ML estimates for known or invented materials (not first-principles results):

## Mg2GaAsO6 [P-1]
ML-r2SCAN results
vibrational energy at 0 K: 78 meV atom⁻¹

## Lu6Hf4O17 [P2/c]
ML-r2SCAN results
vibrational energy at 0 K: 61.7 meV atom⁻¹

## I2Na4O [I4/mmm]
ML-r2SCAN results
vibrational energy at 0 K: 28.7 meV atom⁻¹

## ClLuO4Sc2 [P4/mmm]
ML-r2SCAN results
vibrational energy at 0 K: 60.5 meV atom⁻¹

## CuIn5Se8 [P-42m]
ML-r2SCAN results
vibrational energy at 0 K: 24.6 meV atom⁻¹

## Ba2HfWO6 [I4/mmm]
ML-r2SCAN+U results
vibrational energy at 0 K: 53.9 meV atom⁻¹

## AcNaP2S6 [P-1]
ML-r2SCAN+rVV10 results
vibrational energy at 0 K: 45.5 meV atom⁻¹

## AcN3U [Pm-3m]
ML-r2SCAN results
vibrational energy at 0 K: 49.6 meV atom⁻¹

## Ba2LuO6Ru [Fm-3m]
ML-r2SCAN results
vibrational energy at 0 K: 54.4 meV atom⁻¹

## O6PbRb2Se2 [R-3m]
ML-r2SCAN results
vibrational energy at 0 K: 49.8 meV atom⁻¹

## CaFeO6Sb [C2/c]
ML-r2SCAN+U results
vibrational energy at 0 K: 72.2 meV atom⁻¹

## F6GaMn [R-3]
ML-r2SCAN+U results
vibrational energy at 0 K: 56.0 meV atom⁻¹

## Ca2F12K3Li3 [P1]
ML-r2SCAN results
vibrational energy at 0 K: 44.0 meV atom⁻¹

## Ca3HgO4 [Pmn21]
ML-r2SCAN results
vibrational energy at 0 K: 51.6 meV atom⁻¹

## Cu2Pd3Te4 [P-3m1]
ML-r2SCAN results
vibrational energy at 0 K: 20.2 meV atom⁻¹

## Na3TlF7 [R-3m]
ML-r2SCAN results
vibrational energy at 0 K: 39.5 meV atom⁻¹

## CoCuSb2 [P-3m1]
ML-r2SCAN results
vibrational energy at 0 K: 27.0 meV atom⁻¹

## CO3Zn [P3121]
ML-r2SCAN results
vibrational energy at 0 K: 104 meV atom⁻¹

## GeLaLiO4 [P4/nmm]
ML-r2SCAN results
vibrational energy at 0 K: 67.4 meV atom⁻¹

## Ba5F12I8O5Sn5 [Pbcm]
ML-r2SCAN results
vibrational energy at 0 K: 38.3 meV atom⁻¹

## Cs2KMoF6 [Fm-3m]
ML-r2SCAN+U results
vibrational energy at 0 K: 35.5 meV atom⁻¹

## K2MnAu4S4 [Ibam]
ML-r2SCAN results
vibrational energy at 0 K: 27.6 meV atom⁻¹

## Ca5Co2Pt3Si5 [P-6m2]
ML-r2SCAN results
vibrational energy at 0 K: 35.8 meV atom⁻¹

## Ba2Ga3SnTe4Cl7 [R3m]
ML-r2SCAN+rVV10 results
vibrational energy at 0 K: 24.6 meV atom⁻¹